Estimated by a model fitted to DFT

Calculations on F on O's site next to interstitial Na in monoclinic HfO2 (P21/c) with surrogate hybrid DFT (HSE06) (remark: shallow levels aren't counted) yield a (−/2−) level relative to the valence band maximum of 5.63 eV.